None of the values below was calculated or measured; each is a machine-learned estimate of what the named method would yield. Some random noise has been added.

The surrogate r2SCAN data give the work of separation (relaxed, with the impurity staying on whichever surface gives the lower energy) for Ni(001)/rock salt-type TaN(001) with Cr at a coverage of 3/4 ML between film and substrate (remark: not checked against measurements) as 3.9 J/m2.
Next is ScN(001) covered first with B at a dose of 4.0e14 cm^-2 and then with Ti(0001) (remark: this method failed its lab check), where surrogate r²SCAN+rVV10 puts the relaxed interfacial work of separation at 2.48 J/m2.
The film-substrate work of separation (including relaxation, with the impurity remaining on the surface where it is more stable) that surrogate r²SCAN+rVV10 assigns to Au(001) on CoSi(110) with Mg at a dose of 9.8e14 cm^-2 between them (remark: this method has passed no lab check, and failed one on pairs that react) is 2.58 J/m2.
This section concerns BaWO4(001) coated with Rh(001), with 1.6e14 N atoms per square centimetre at the boundary (remark: this method failed a lab check: a work of adhesion's change between two substrates), whose interfacial work of separation (both surfaces relaxed, impurity retained by the one that binds it more strongly) in surrogate r²SCAN+rVV10 is 0.81 J/m2.
The short answer is that the surrogate r2SCAN work of separation after relaxation for Au(001) on VB(111) with 1.9e14 S atoms per square centimetre between them (remark: not checked against measurements) is about 1.8 J/m2.
Method: surrogate r²SCAN+rVV10; property: work of separation (relaxed separated slabs minus the joined interface, per unit area, with the impurity on its preferred side); structure: Os(0001) on Ta2C(01-12) with 5.5 N atoms per square nanometre trapped beneath the film (remark: this method has passed no lab check, and failed one on pairs that react); value: about 3.03 J/m2.
Property: work of separation (relaxed, with the impurity staying on whichever surface gives the lower energy); system: the Ir(111)/baddeleyite-type ZrO2(-111) stack with a sheet density of 4.5e14 S atoms per cm² between the layers (remark: this method failed a lab check: a work of adhesion's change between two substrates); surrogate r²SCAN+rVV10 value: 0.4 J/m2.
The surrogate r2SCAN number for the relaxed work of separation (impurity left on the energetically preferred surface) of V(110) on NiSi2(110) with 4.9 C atoms per square nanometre trapped beneath the film (remark: not checked against measurements) is about 2.9 J/m2.
The surrogate r²SCAN+rVV10 prediction for the relaxed film-substrate work of separation of an interface holding N at 6.3 atoms per nm² between Zn(0001) and LiGaO2(100) (remark: this method failed a lab check: a work of adhesion's change between two substrates) is 1.1 J/m2.
Here the work of separation (relaxed separated slabs minus the joined interface, per unit area, with the impurity on its preferred side) for Ce(111) on C54-type TiSi2(111) with P at a dose of 1.2e15 cm^-2 where the two meet (remark: this method has passed no lab check, and failed one on pairs that react) is given by surrogate r²SCAN+rVV10 as 0.74 J/m2.
Turning to Sn(100) deposited over H impurities at 8.0e14 cm⁻² on HfN(001) (remark: this method has passed no lab check, and failed one on pairs that react), the surrogate r²SCAN+rVV10 interfacial work of separation amounts to 1.45 J/m2.
